Rough figures, taken from calculations and perturbed at random

HfZrO4 (Pc), Al on Zr's site next to Ta on Hf's site, an ordered alloy by approximate HSE06 -> trap level E_t − E_v (0/-1) 5.33 eV
hexagonal La2O3 (P-3m1), Ge on La's site next to N on O's site by approximate HSE06 (remark: the host may rearrange around Ge_La–N_O(-2); some electrons of Ge_La–N_O(-4) may be the host's own) -> trap level E_t − E_v (-2/-4) 4.46 eV
hexagonal GaN, fluorine-aluminum pair (Fᵢ–Al_{Ga}) by approximate HSE06 (remark: Al_Ga–F_i can rearrange into a lower defect; F_i can rearrange into a lower defect) -> binding energy of the complex (positive if bound) for neutral pair from neutral constituents 0.16 eV
monoclinic HfO₂, magnesium-aluminum pair (MgHf–AlHf) by approximate HSE06 (remark: the host may rearrange around Al_Hf–Mg_Hf(-1)) -> trap depth E_c − E_t (-1/-3) 3.5 eV
zincblende Si₀.₅Ge₀.₅, phosphorus-arsenic pair (PSi–AsSi), compositionally ordered alloy by approximate HSE06 (remark: As_Si–P_Si(+1) can rearrange into a lower defect; As_Si–P_Si can rearrange into a lower defect) -> trap level E_t − E_v (+2/+1) 0.97 eV
bixbyite In₂O₃, vacancy-magnesium pair (VIn–MgIn) by approximate HSE06 (remark: Mg_In–v_In(-4) may not be converged) -> binding energy of the complex (positive if bound) for E_F at the CBM -1.03 eV
monoclinic O₂Zr, sulfur hopping between interstitial positions, -2 charge state by approximate HSE06 (remark: r2SCAN's barrier changed by +0.90 eV from the smaller supercell to the larger, so it may not be converged in the cell's size; The r2SCAN search in 240 sites also met a path whose top is at only about 1.1 eV) -> E_m in the (1 0 0) plane 1.68 eV
low quartz (O₂Si), sulfur-carbon pair (SO–CO) by approximate HSE06 (remark: the host may rearrange around C_O–S_O(+2)) -> binding energy of the complex (positive if bound) for (C_{O}–S_{O})⁺² from C_{O}⁺² + S_{O}⁰ 2.22 eV
alpha-Al₂O₃, hafnium-carbon pair (HfAl–CAl) by approximate HSE06 (remark: C_Al–Hf_Al(-2) has rearranged away from the named sites; C_Al–Hf_Al(-3) has rearranged away from the named sites; the host may rearrange around C_Al–Hf_Al(-3)) -> trap level E_t − E_v (-2/-3) 6.33 eV
cassiterite (O₂Sn), zinc-indium pair (ZnSn–InSn) by approximate HSE06 (remark: the host may rearrange around In_Sn–Zn_Sn(-1)) -> trap level E_t − E_v (-1/-2) 1.72 eV
β-Ga₂O₃ (C2/m), silicon-nitrogen pair (SiGa–NO) by approximate HSE06 -> binding energy of the complex (positive if bound) for (N_{O}–Si_{Ga})⁰ from N_{O}⁻¹ + Si_{Ga}⁺¹ 0.93 eV
w-AlN, scandium-boron pair (ScAl–BAl) by approximate HSE06 -> binding energy of the complex (positive if bound) for E_F at midgap 0.04 eV